Estimates, from a fitted model

# ML-estimated enthalpy of formation from the elements [eV/atom]; ML-estimated volume per atom [Å³]
Y2.86Th0.14Fe5O12 -2.6 11.92
Pd5 Th1 -0.62 17.37
thorium monoxide (ThO) -3.1 16.29
Ho5PaGa3 -0.54 25.2
Co17 Th2 -0.10 13.28
ThZr2O6 -3.9 12.94
K4 O5 U1 -2.5 18.04
Pu3Cu22 -0.07 13.91
B1 U1 -0.43 14.14
Be13 Ir8 Ti1 U1 -0.56 11.71
USi -0.44 20.2
Am1 Bi2 Cl9 -1.5 28.4
PuSi3 -0.48 16.90
NH4Ga(UO4)2 -2.1 11.65
ThZr3 -0.07 25.2
NpPd -0.57 21.8
Np2S5 -1.5 20.9
uranyl bromide (UO2Br2) -2.4 23.7
Mn1 Nd1 O9 Pu4 -3.4 14.07